Crystal & Symmetry & Functional & Spin-orbit-induced spin splitting in the valence band [meV] \\
\hline
K2Li2P2S6 & C2/m & ML-r2SCAN with spin–orbit coupling & 0.00 \\
Rb$_2$KTlSb$_2$ & #72 & ML-r2SCAN with spin–orbit coupling & 0.00 \\